Approximate values: calculated results with some random noise added.

This section concerns a hafnium substitutional on yttrium adjacent to a hafnium substitutional on yttrium (Hf(Y)–Hf(Y)) in cubic yttrium(III) oxide (Ia-3), whose double donor level (2+/1+) above E_v in approximate PBE0 is 5.08 eV.
The approximate HSE06 acceptor level (0/1-) above E_v for antisite arsenic on the gallium sublattice adjacent to a zinc substitutional on gallium (As(Ga)–Zn(Ga)) in zinc-blende gallium monoarsenide (F-43m) is about 1.12 eV.
The approximate HSE06 donor level (1+/0) above E_v for interstitial C next to interstitial C in diamond cubic Si (Fd-3m) (remark: at or just beyond a band edge in HSE06) is about -0.14 eV.
The approximate HSE06 number for the acceptor level (0/1-) above E_v of indium on a lattice site adjacent to selenium on a lattice site (In(Si)–Se(Si)) in diamond cubic elemental silicon (Fd-3m) (remark: at or just beyond a band edge in HSE06) is about 1.03 eV.
With the approximate HSE06 functional, the transition level (5+/3+) above E_v for a carbon substitutional on oxygen adjacent to a magnesium substitutional on aluminum (C(O)–Mg(Al)) in α-aluminium oxide (remark: C_O–Mg_Al(+5) may not be converged; the host may rearrange around C_O–Mg_Al(+3)) works out to about 1.88 eV.
The predicted triple acceptor level (2-/3-) above E_v for an indium substitutional on hafnium adjacent to a missing oxygen atom (In(Hf)–v(O)) in monoclinic hafnium dioxide, using approximate r2SCAN, is about 4.24 eV.
Approximate HSE06 predicts the triple donor level (3+/2+) above E_v for C on Ga's site next to F on N's site in wurtzite GaN (P63mc) to be about 2.32 eV.
For a nitrogen substitutional on oxygen adjacent to antisite zinc on the gallium sublattice (N(O)–Zn(Ga)) in monoclinic InGaZnO4 (indium gallium zinc oxide) (P2/m, chemically ordered alloy) (remark: the host may rearrange around N_O–Zn_Ga(+2)), approximate HSE06 gives the transition level (2+/1-) above E_v as 1.6 eV.
Result for a beryllium substitutional on aluminum adjacent to an oxygen substitutional on arsenic (Be(Al)–O(As)) in B3 aluminium arsenide (remark: the host may rearrange around Be_Al–O_As(-2); at or just beyond a band edge in HSE06), approximate HSE06 level, transition level (0/2-) above E_v: 1.99 eV.
For antisite silicon on the hafnium sublattice (Si(Hf)) in hafnon (hafnium(IV) silicate), the donor level (1+/0) above E_v expected from approximate PBE0 is 1.04 eV.
Q: What is the approximate r2SCAN transition level (3-/4-) above E_v for a magnesium substitutional on boron adjacent to a missing boron atom (Mg(B)–v(B)) in hexagonal boron nitride (remark: Mg_B–v_B(-3) may not be converged; Mg_B–v_B(-4) may not be converged; Mg_B–v_B can rearrange into a lower defect)? A: 4.58 eV.
Note on a magnesium substitutional on titanium adjacent to a nitrogen substitutional on oxygen (Mg(Ti)–N(O)) in anatase titanium(IV) oxide (I41/amd): transition level (2+/0) above E_v with approximate r2SCAN is about 1.27 eV.
Here the transition level (1-/3-) above E_v for an aluminum substitutional on zirconium adjacent to a magnesium substitutional on hafnium (Al(Zr)–Mg(Hf)) in monoclinic HfZrO4 (hafnium zirconate) (Pc, chemically ordered alloy) (remark: the host may rearrange around Al_Zr–Mg_Hf(-1); Al_Zr–Mg_Hf can rearrange into a lower defect) is given by approximate PBE0 as 1.7 eV.
With the approximate PBE0 functional, the transition level (6+/4+) above E_v for C on O's site next to Hf on Zr's site in monoclinic ZrO2 (P21/c) (remark: C_O–Hf_Zr(+6) may not be converged) works out to about 2.9 eV.
Turning to an aluminum substitutional on silicon adjacent to a beryllium substitutional on silicon (Al(Si)–Be(Si)) in 4H-carborundum (P63mc), the approximate r2SCAN triple acceptor level (2-/3-) above E_v amounts to 1.12 eV.
The value we adopt for the approximate HSE06 transition level (0/2-) above E_v of a silicon substitutional on hafnium adjacent to a strontium substitutional on hafnium (Si(Hf)–Sr(Hf)) in ferroelectric orthorhombic hafnium dioxide (remark: the host may rearrange around Si_Hf–Sr_Hf(0)) is 1.12 eV.
Entry for a nitrogen substitutional on oxygen adjacent to hydrogen at an interstitial site (N(O)–H(i)) in low quartz (silicon(IV) oxide) (remark: N_O–H_i(-2) is lower with its parts further apart): approximate r2SCAN transition level (0/2-) above E_v = 6.2 eV.
